Machine-learning estimates, not calculations

magnesia, defect pair of interstitial N and a Ga atom occupying a Mg lattice site by ML-estimated HSE06 (remark: shallow levels aren't counted) -> (+4/+3) defect level above the top of the valence band 0.1 eV